Properties predicted by machine learning for known or invented materials.

According to ML-DFT (r2SCAN), Ba2PdSi2 (C2/m) has an interband ε2 at 0.75 eV of 23.8.